ML estimates for known or invented materials:

ML-r²SCAN run on Ga4CuIn [Cmcm] finished: imaginary part of the interband dielectric function at 0.75 eV = 134
ML-r²SCAN run on GaNi2SrGe [P4/nmm] finished: imaginary part of the interband dielectric function at 0.75 eV = 43.2
ML-r²SCAN run on VPd9Ga2 [P4/mmm] finished: imaginary part of the interband dielectric function at 0.75 eV = 53
ML-r²SCAN run on Al2CuNiY [I-4m2] finished: imaginary part of the interband dielectric function at 0.75 eV = 39.5
ML-r²SCAN run on Sn3Ni24Ga4Sb [Pc] finished: imaginary part of the interband dielectric function at 0.75 eV = 67
ML-r²SCAN run on Hf7ScSi6Rh4Au4 [P4mm] finished: imaginary part of the interband dielectric function at 0.75 eV = 31.6
ML-r²SCAN run on PtNiCa2N [P4/mmm] finished: imaginary part of the interband dielectric function at 0.75 eV = 14.4
ML-r²SCAN run on ZnSm4V [F-43m] finished: imaginary part of the interband dielectric function at 0.75 eV = 57
ML-r²SCAN run on MgTi5Sc4 [P4/mmm] finished: imaginary part of the interband dielectric function at 0.75 eV = 43.6
ML-r2SCAN+rVV10 run on Hf4Sr2As3N2 [I4/mmm] finished: imaginary part of the interband dielectric function at 0.75 eV = 15.4
ML-r²SCAN run on Ge2Te2Se [P21/m] finished: imaginary part of the interband dielectric function at 0.75 eV = 21.1
ML-r²SCAN run on ZnSrGeC [P-6m2] finished: imaginary part of the interband dielectric function at 0.75 eV = 10.2
ML-r²SCAN run on Rh4RuZr5 [P4/mmm] finished: imaginary part of the interband dielectric function at 0.75 eV = 33.8
ML-r²SCAN run on Mo3W2Ta3 [Immm] finished: imaginary part of the interband dielectric function at 0.75 eV = 37.4
ML-r2SCAN+rVV10 run on Ni3Zn2Mn2Sc12Sb19 [P1] finished: imaginary part of the interband dielectric function at 0.75 eV = 25.3
ML-r2SCAN+rVV10 run on GaHgSbTe [Pmm2] finished: imaginary part of the interband dielectric function at 0.75 eV = 3.08
ML-r²SCAN run on Y2Pd4InAl [P-3m1] finished: imaginary part of the interband dielectric function at 0.75 eV = 38.9
ML-r²SCAN run on Al3SrLa2 [Fmmm] finished: imaginary part of the interband dielectric function at 0.75 eV = 35.4
ML-r²SCAN run on Zn2Sr3Fe3 [R3m] finished: imaginary part of the interband dielectric function at 0.75 eV = 36.2
ML-r²SCAN run on Al3YSr2 [Fmmm] finished: imaginary part of the interband dielectric function at 0.75 eV = 30.0
ML-r2SCAN+rVV10 run on Y6GeP2Se3 [C2/m] finished: imaginary part of the interband dielectric function at 0.75 eV = 1.50
ML-r²SCAN run on Co15Mg4La [P4/mmm] finished: imaginary part of the interband dielectric function at 0.75 eV = 61
ML-r2SCAN+rVV10 run on ScSn3Bi5 [P3m1] finished: imaginary part of the interband dielectric function at 0.75 eV = 83
ML-r²SCAN run on Pd3CoGd [P-31m] finished: imaginary part of the interband dielectric function at 0.75 eV = 38.8
ML-r²SCAN run on Sr3Sb2Rh4 [P6_3/mmc] finished: imaginary part of the interband dielectric function at 0.75 eV = 31.4
ML-r²SCAN run on S2MgRu2Ge3 [Cm] finished: imaginary part of the interband dielectric function at 0.75 eV = 12.2
ML-r²SCAN run on Al12Cu6Sr [R-3m] finished: imaginary part of the interband dielectric function at 0.75 eV = 77
ML-r²SCAN run on Y2NiCu3 [R-3m] finished: imaginary part of the interband dielectric function at 0.75 eV = 51
ML-r²SCAN run on Sn2In2Ru [P-3m1] finished: imaginary part of the interband dielectric function at 0.75 eV = 39.3
ML-r²SCAN run on Ga3ZnSr4 [Imm2] finished: imaginary part of the interband dielectric function at 0.75 eV = 25.0
ML-r²SCAN run on Mg6Sc8Co6Ni5Ir4 [Cmcm] finished: imaginary part of the interband dielectric function at 0.75 eV = 52
ML-r²SCAN run on AuPtRh2Sc4 [R-3m] finished: imaginary part of the interband dielectric function at 0.75 eV = 29.1